Surrogate-model predictions

When a Fm-3m Au (100)/P6/mmm AlB2 (10-12) stack is calculated with estimated r2SCAN+rVV10, the work of separation (WoS) is 2.7 J/m2.